Q: What does ML-r²SCAN+rVV10 give for amorphous gallium-silicon-selenium (34 at.% Ga, 11 at.% Si and 55 at.% Se) (remark: a learned potential made the glass)?
A: The elastic modulus (E) is 37.2 GPa.

Q: What does ML-r²SCAN+rVV10 give for amorphous Si55Fe20Zr18B7 oxide (remark: a learned potential made the glass)?
A: The elastic modulus (E) is 66 GPa.

Q: What does ML-r²SCAN+rVV10 give for amorphous Al67Si33 oxynitride with 43% N (remark: a learned potential made the glass)?
A: The elastic modulus (E) is 183 GPa.

Q: What does ML-r²SCAN give for amorphous iron-aluminum-boron alloy (88 at.% Fe, 3 at.% Al and 9 at.% B) (remark: a learned potential made the glass; the modulus is about 15% above a fully relaxed glass's)?
A: The elastic modulus (E) is 151 GPa.